Machine-learning estimates, not calculations

1. beta-Si3N4, one O atom in place of a host N atom next to the Mn interstitial: ML-estimated HSE06 (remark: shallow levels aren't counted) transition level below conduction band (+1/0) 2.69 eV
2. 4H-SiC in P63mc, nearest-neighbour pair of Sr occupying one C site and P on the C sublattice: ML-predicted HSE06 pair binding energy for a Fermi level at the conduction band's bottom 0.64 eV
3. monoclinic ZrO2, nearest-neighbour configuration of the Be_Zr substitutional defect and the Zn_Zr substitutional defect: ML-predicted HSE06 E_B (neutral) 1.51 eV
4. rhombohedral LaAlO3, Ca_La-Zr_Al complex: estimated HSE06 binding energy with pair and constituents neutral 5.34 eV
5. zinc-blende ZnTe, Zn-site W with an adjacent Zn vacancy in the -1 charge state: ML-predicted r2SCAN kinetic barrier to long-range diffusion 1.74 eV
6. AlN in P63mc, argon migration by the interstitial mechanism, wurtzite, charge 0: ML-predicted r2SCAN migration barrier 0.98 eV
7. c-BAs, one Ni atom in an interstitial position in the first coordination shell of F at a site normally held by As: ML-HSE06 binding energy associated with F_As(-2) + Ni_i(0) → F_As–Ni_i(-2) 1.1 eV
8. θ-Al2O3, Ga substituting for Al paired with a S_O substitution: ML-predicted HSE06 binding energy when E_F lies at mid-gap 0.24 eV
9. diamond, one Na atom in an interstitial position directly beside substitutional Ca on the C site: ML-predicted HSE06 (remark: shallow levels aren't counted) +1/0 level, VBM-referenced 1.68 eV
10. sinoite (disilicon dinitride oxide), defect pair of a Si antisite on the O site and an interstitial vanadium atom: estimated HSE06 (remark: shallow levels aren't counted) donor level (+1/0) above Ev 3.45 eV
11. anatase (TiO2), F on O's site next to Se on O's site: surrogate HSE06 binding energy (positive if they attract) (between neutral defects) 0.1 eV
12. CuAu-type InGaAs2, Cu on In's site next to Zn on In's site, an ordered alloy: surrogate HSE06 (remark: shallow levels aren't counted) transition level above valence band (-1/-2) 0.3 eV